Estimated by a model fitted to DFT

With ML-HSE06, we obtain for the Zn_Ti-Na_i complex in anatase (TiO2) an energy gain upon Zn_Ti(0) + Na_i(+1) → Zn_Ti–Na_i(+1) of 0.34 eV.
With surrogate r2SCAN, we obtain for Sn_Zn + V_Zn complex, q = 0 in ZnS (space group F-43m) (zinc-blende) a migration barrier of 1.61 eV.
With ML-predicted HSE06, we obtain for yttrium in place of one gallium atom beside substitutional rhenium on the gallium sublattice in ZB GaAs (remark: shallow levels aren't counted) a transition level below conduction band (+2/+1) of 1.11 eV.
With ML-predicted HSE06, we obtain for the Fe_Hf-La_Hf complex in monoclinic HfO2 (space group P21/c) (remark: shallow levels aren't counted) a thermodynamic 0/-1 level above the valence band of 0.95 eV.
With ML-HSE06, we obtain for a complex of S in place of one O atom and an extra, interstitial O atom in m-ZrO2 a binding energy (attraction positive) for S_O(+6) + O_i(0) → S_O–O_i(+6) of 2.41 eV.
Calculations on the nearest-neighbour configuration of Cu on the B sublattice and N at an interstitial site in cubic BAs (space group F-43m) with ML-HSE06 yield a binding energy for Cu_B(0) + N_i(0) → Cu_B–N_i(0) of 1 eV.
Calculations on the In_Ga-Mn_i pair in wurtzite GaN with ML-HSE06 (remark: shallow levels aren't counted) yield a thermodynamic charge transition level (+3/+2) from the valence band of 0.58 eV.
Calculations on Ba on interstitial sites, q = +2 in SnO2 (space group P42/mnm) (rutile) with estimated HSE06 yield a hopping barrier for long-range diffusion of 1.37 eV.